monoclinic PbCoBi2O6 (C2/c, monoclinic) by ML-r2SCAN+U shifted to the HSE06 gap -> RI at 589 nm 2.69
rhombohedral In9Ta2Mg (R-3m, rhombohedral) by ML-r2SCAN meta-GGA -> ħω_p,min 3.23 eV
amorphous Ni–Mo–B alloy (54 at.% Ni, 10 at.% Mo and 36 at.% B) by ML-r2SCAN meta-GGA (remark: a learned potential made the glass) -> average coordination number 11.5
VBO4 (I-4) by ML-r2SCAN shifted to the HSE06 gap -> absorption threshold for vertical transitions at α = 10 μm⁻¹ 4.67 eV
cubic AuSr2Sb (Fm-3m, cubic) by ML-r2SCAN+rVV10 -> elastic modulus 64 GPa
monoclinic Rh2FeO7P (Cm, monoclinic) by ML-r2SCAN+U -> elastic constant C11 279 GPa
tetragonal BaRb5BrCl2O4 (P-4m2, tetragonal) by ML-r2SCAN+rVV10 shifted to the HSE06 gap -> refractive index nc at 589 nm 1.66
TiPd24Au3Se6S (R-3m) by ML-r2SCAN meta-GGA -> interband contribution to ε2 at 3 eV 13.0
orthorhombic CdCu2SiO2S2 (Fmm2, orthorhombic), T = 300 K by ML-r2SCAN meta-GGA -> κ_lat 2.05 W/mK
cubic InHgCu4 (F-43m, cubic) by ML-r2SCAN meta-GGA -> Fermi-level density of states 0.360 per eV per atom
tetragonal IrCoZr2 (P4/mmm, tetragonal) by ML-r2SCAN meta-GGA -> Fermi-surface rms average of vF 4.72 ×10⁵ m/s
orthorhombic IrMg4Ca (Cmcm, orthorhombic) by ML-r2SCAN meta-GGA -> dip position in the reflection spectrum 454 nm
tetragonal IrRu3Ca2Ge4 (P-4m2, tetragonal) by ML-r2SCAN meta-GGA -> minimum unscreened plasma energy over polarizations 2.97 eV
hexagonal YPdAs (P-62m, hexagonal) by ML-r2SCAN meta-GGA -> Fermi-level density of states 0.084 per eV per atom
orthorhombic C8H4CrY2O4 (Pnma, orthorhombic) by ML-r2SCAN+rVV10 -> energy distance to the next-lowest conduction band with the same spin orientation 0.00 eV
triclinic NiTlF6 (P-1, triclinic) by ML-r2SCAN+U+rVV10 -> estimated electronic band gap Eg with SOC included 1.03 eV